Estimates, from a fitted model

ML-estimated band gap [electron-volts]
In$_{2}$Se$_{2.67}$Te$_{0.33}$: 1.56
BaCo$_{2}$HfTe$_{2}$S$_{3}$: 0.65
Ni$_{0.8}$Mn$_{0.2}$C$_{2}$S$_{2}$N$_{2}$ (space group C2/m, No. 12): 2.68
AgGa3P2Te2: 1.16
Co$_{0.92}$Ni$_{0.08}$I$_{2}$O$_{6}$: 3.49
DyAlS$_{3}$ (space group Pna2$_{1}$, No. 33): 3.11
CsInZnS$_{3}$: 3.26
LiGaB$_{14}$: 1.87
Cu0.88Ga0.815Ge0.17SSe: 1.85
MgSnAg$_{2}$Se$_{4}$: 1.53
LuH$_{6}$Y$_{3}$O$_{9}$: 5.62
Er$_{2}$Fe$_{8}$Pd$_{6}$S$_{8}$O$_{25}$: 1.55
K2In2TeS3: 2.64
RbTmS2O6: 5.71
V$_{2}$WO$_{7}$: 1.28
LiYCdSe$_{3}$: 2.42
BaAgP$_{0.9}$Sb$_{0.1}$: 0.99
GaSb$_{0.27}$As$_{0.73}$: 0.91
Ge2N3H: 3.90
CuI$_{3}$: 1.21
CaYH$_{4}$O$_{2}$F$_{5}$: 8.49
Lu$_{0.2}$Gd$_{1.8}$TeO$_{6}$: 4.40
La$_{6}$Si$_{3}$C$_{3}$Br$_{3}$N$_{13}$: 3.92
Ba$_{3}$As$_{2}$S$_{8}$: 2.44
Na₂.₉₄Ag₀.₀₆CuSnSe₄: 1.57
Sr$_{0.2}$Pb$_{0.8}$Se: 0.69
Ga$_{1.69}$Sb$_{0.31}$Se$_{0.15}$: 0.72
K0.05Li0.95IO2F2: 4.73
Gd$_{3}$Se$_{2}$NO$_{11}$: 4.37
K$_{4}$Hf$_{2.25}$Zr$_{0.75}$Se$_{14}$: 1.85
Ba$_{3}$GeSb$_{2}$Se$_{8}$: 1.11
Ag0.928Na2.07Sc0.05Y0.95Cl6: 4.54